According to ML-r2SCAN shifted to the HSE06 gap, K3Rb2ScMo4O16 (I-42d) has a refractive index at 589 nm (along c) of 1.81. According to ML-r2SCAN+rVV10 and r2SCAN, NbAg3Te4 (P-43m, No. 215) has a size of hydrostatic d of 0.00 pC/N. According to ML-r2SCAN+rVV10 shifted to the HSE06 gap, Cr3Te26H18Se13O15 (Cmc21, No. 36) has a predicted onset above band gap of 0.172 eV. At the ML-DFT-r2SCAN level, Sc4Co2RhMg (R-3m) shows an elastic constant (C33) of 157 GPa. At the ML-DFT-r2SCAN level, Mn4Ag4Rh4SiCr3 (Cmmm) shows a states at Fermi level of 0.372 per eV per atom. At the ML-DFT-r2SCAN level, MgSrDy3 (C2/m, No. 12) shows an elastic constant (C33) of 54 GPa. According to ML-r2SCAN+rVV10 shifted to the HSE06 gap, PuRb2Br4Cl2 (C2/m, No. 12) has a birefringence at 589 nm of 0.121. At the ML-DFT-HSE06 level, CuFr2BrCl6 (I4/mmm, No. 139) shows a predicted least direct gap with spin-orbit coupling of 1.29 eV.